Machine-learning estimates, not calculations

[ML-predicted hybrid DFT (HSE06)] beta-Ga2O3 in C2/m, no. 12, vacancy–C defect pair (Va_Ga–C_O): binding energy for neutral defects (energy released on pairing) = 5.95 eV
[ML-predicted hybrid DFT (HSE06)] monoclinic HfO2, N–N defect pair (N_i–N_i): binding energy for N_i⁺² + N_i⁺² → (N_i–N_i)⁺⁴ (energy released on pairing) = -0.1 eV
[ML-estimated hybrid DFT (HSE06)] 4H-SiC, Mg–F defect pair (Mg_Si–F_C): binding energy for neutral defects (energy released on pairing) = 5.74 eV
[ML-estimated hybrid DFT (HSE06)] wurtzite GaN in P63mc, no. 186, gallium divacancy (Va_Ga–Va_Ga): binding energy for Fermi level at the conduction band minimum (energy released on pairing) = -2.71 eV
[estimated hybrid DFT (HSE06)] diamond cubic Si, N–O defect pair (N_i–O_Si): binding energy for Fermi level at the valence band maximum (energy released on pairing) = 1.72 eV
[ML-predicted hybrid DFT (HSE06)] α-Al2O3 in R-3c, Nb on Al's site next to Ti on Al's site: binding energy for neutral defects (energy released on pairing) = 0.59 eV
[estimated hybrid DFT (HSE06)] α-quartz SiO2 in P3221, Cu on Si's site next to N on O's site: binding energy for Cu_Si⁺¹ + N_O⁺¹ → (Cu_Si–N_O)⁺² (energy released on pairing) = 4.21 eV